Machine-learning estimates, not calculations

monoclinic HfO₂ (P2₁/c), Si–Zr defect pair (Si_O–Zr_Hf) by ML-estimated HSE06 (remark: shallow levels aren't counted) -> transition level ε(4+/2+) measured from the VBM 2.66 eV
wurtzite ZnO (P6₃mc), Cl–Zn defect pair (Cl_O–Znᵢ) by estimated HSE06 (remark: shallow levels aren't counted) -> transition level ε(3+/+) measured from the VBM 2.31 eV
wurtzite AlN, Be–Fe defect pair (Be_Al–Fe_Al) by estimated HSE06 (remark: shallow levels aren't counted) -> acceptor ionization energy (0/-) 1.19 eV
BN (F-43m), Ca on B's site next to interstitial H by surrogate HSE06 (remark: shallow levels aren't counted) -> transition level ε(+/0) measured from the VBM 0.36 eV